Pd [Fm-3m], dilute Ti solute / ML-r2SCAN / enthalpy of solution from the pure element -3.23 eV
Sc3SiH [No. 47] / ML-r2SCAN / plasma frequency 2.32 eV
BaSrAg2Se2F2 [No. 99] / ML-r2SCAN / static relative permittivity 15.4
KNaMnH9 [No. 62] / ML-r2SCAN / shear modulus 13.6 GPa
melt-quenched amorphous Te43Se28Ge22Sb7 / ML-r2SCAN with HSE06's shift (remark: a learned potential made the glass; this method failed a lab check) / estimated optical band gap (Tauc) 0.87 eV
CaPr3Te4(100) surface [No. 221] / ML-r2SCAN+rVV10 / surface energy σ 0.53 J m⁻²
Sr4Bi4B21F7 [Pa-3], at 300 K / ML-r2SCAN / kL (no isotope scattering) 3.09 W m-1 K-1
1L-HfS2/HfTe2 / ML-r2SCAN+rVV10 with HSE06 band edges (remark: this method failed a lab check) / n-SBH 0.26 eV
AlGaAs2 with a P0.6Hf0.4O1.4N0.6 overlayer / ML-r2SCAN with hybrid band edges (remark: a learned potential made the glass; this method failed a lab check) / band offset CBM(P0.6Hf0.4O1.4N0.6) − CBM(AlGaAs2) 1.93 eV
Nb2RuAg [No. 123] / ML-r2SCAN / heat of formation 0.00 eV/atom
crystalline AgIr gate on ZrO2 / ML-r2SCAN (remark: a learned potential made the glass) / unrelaxed Wad 1.10 J m⁻²
Ca6Ta2O11 [No. 14] / ML-r2SCAN / static relative permittivity 21.9